Surrogate-model predictions

CrB4 (101) [Pnnm] deposited on SrPd2 (100) [Fd-3m] / estimated r2SCAN+rVV10 / work of separation: 2.93 J/m²
TiAl3 (001) [I4/mmm] deposited on Sb2S3 (100) [Pnma] / estimated r2SCAN+rVV10 (remark: this method failed a lab check: work of separation) / work of separation: 2.02 J/m²
SrCuAs (11-20) [P6_3/mmc] deposited on LaOF (101) [P4/nmm] / estimated r2SCAN+rVV10 / work of separation: 0.88 J/m²
TiSi (001) [Pnma] deposited on Cr3C (001) [Pnma] / estimated r2SCAN+rVV10 / work of separation: 4.51 J/m²
Ce (111)/α-cristobalite-type SiO2 (111) interface / estimated r2SCAN+rVV10 (remark: this method failed a lab check: a work of adhesion's change between two substrates) / work of separation: 1.55 J/m²
Li (110) [Im-3m] deposited on Yb (111) [Fm-3m] / estimated r2SCAN+rVV10 / work of separation: 1.28 J/m²
LiF (100) [Fm-3m] deposited on ScF3 (100) [Pm-3m] / estimated r2SCAN+rVV10 / work of separation: 0.24 J/m²
P4/mmm CoPt(001) on I4/mmm Sr2ZnN2(110) / estimated r2SCAN+rVV10 (remark: this method failed a lab check: work of separation) / work of separation: 2.33 J/m²
MgSiAs2 (001) [I-42d] deposited on Sb2Se3 (100) [Pnma] / estimated r2SCAN+rVV10 / work of separation: 0.69 J/m²
Si3N4 (10-10) [P6_3/m] deposited on BaF2 (111) [Fm-3m] / estimated r2SCAN+rVV10 / work of separation: 1.39 J/m²
Zr2Ni (110) [I4/mcm] deposited on Pd3S (001) [Cmcm] / estimated r2SCAN+rVV10 / work of separation: 4.52 J/m²
W (110) [Im-3m] deposited on Pt2B (10-10) [P6_3/mmc] / estimated r2SCAN+rVV10 / work of separation: 4.63 J/m²
PtSn (10-10) [P6_3/mmc] deposited on Th (100) [Fm-3m] / estimated r2SCAN+rVV10 / work of separation: 2.65 J/m²
Pm-3m CoAl(110) on Fm-3m LaSb(100) / estimated r2SCAN+rVV10 / work of separation: 1.91 J/m²
NbIr3 (100) [Pm-3m] deposited on Al (100) [Fm-3m] / estimated r2SCAN+rVV10 / work of separation: 6.45 J/m²
Ti2AlC (0001) [P6_3/mmc] deposited on BP (111)B [F-43m] / estimated r2SCAN+rVV10 (remark: this method failed a lab check: work of separation) / work of separation: 4.11 J/m²